Machine-learning estimates, not calculations

tetragonal Bi2O2Te(101) grown on monoclinic GdTaO4(010) by ML-predicted r2SCAN+rVV10 -> work of separation (WoS) 0.43 J m-2
R-3 MgPSe3(0001) on Fm-3m CeO2(111) by ML-predicted r2SCAN+rVV10 -> work of separation (WoS) 0.6 J m-2
cubic TbHg(111) grown on trigonal BeF2(10-10) by ML-predicted r2SCAN+rVV10 (remark: this method failed a lab check: work of separation) -> work of separation (WoS) 1.35 J m-2
Pm-3m HfIr3(100) on P4/nmm AgLaOS(001) by ML-predicted r2SCAN+rVV10 (remark: this method failed a lab check: work of separation) -> work of separation (WoS) 2.6 J m-2
P63/mmc Pt2B(0001) on R-3m PtCoO2(0001) by ML-predicted r2SCAN+rVV10 -> work of separation (WoS) 4.8 J m-2
tetragonal La2BiO2(101) grown on tetragonal NdSF(001) by ML-predicted r2SCAN+rVV10 (remark: this method failed a lab check: work of separation) -> work of separation (WoS) 1.06 J m-2
cubic TiC(100) grown on hexagonal Os(0001) by ML-predicted r2SCAN+rVV10 -> work of separation (WoS) 3.86 J m-2
cubic ZrC(100) grown on cubic Ca(111) by ML-predicted r2SCAN+rVV10 -> work of separation (WoS) 1.74 J m-2
P2/c ZnWO4(010) on Fmmm Cs2P3(001) by ML-predicted r2SCAN+rVV10 -> work of separation (WoS) 0.36 J m-2
orthorhombic CoGe2(201) grown on cubic GaN(110) by ML-predicted r2SCAN+rVV10 (remark: this method failed a lab check: work of separation) -> work of separation (WoS) 1.68 J m-2
cubic LuRh2(100) grown on TiSi2(021) (Cmcm) by ML-predicted r2SCAN+rVV10 -> work of separation (WoS) 3.98 J m-2
cubic Ir2P(111) grown on tetragonal NiF2(100) by ML-predicted r2SCAN+rVV10 (remark: this method failed a lab check: work of separation) -> work of separation (WoS) 0.64 J m-2
Fm-3m TiN(100) on R-3m Sr2NBr(10-11) by ML-predicted r2SCAN+rVV10 (remark: this method failed a lab check: work of separation) -> work of separation (WoS) 0.45 J m-2
cubic ScPt3(111) grown on cubic TiTc(111) by ML-predicted r2SCAN+rVV10 -> work of separation (WoS) 4.16 J m-2
hexagonal Mg(10-11) grown on cubic CuAu3(100) by ML-predicted r2SCAN+rVV10 -> work of separation (WoS) 2.81 J m-2
cubic Th(100) grown on cubic Cs2TeBr6(100) by ML-predicted r2SCAN+rVV10 (remark: this method failed a lab check: work of separation) -> work of separation (WoS) 0.44 J m-2